- tetragonal Li2CaSiSe4 [I-42m], (102) slab: ML-DFT-r2SCAN ionization potential 5.43 eV
- TmNbO4 [P2/c], (100) surface: ML-DFT-r2SCAN (remark: 4f levels left out) ionization potential 7.53 eV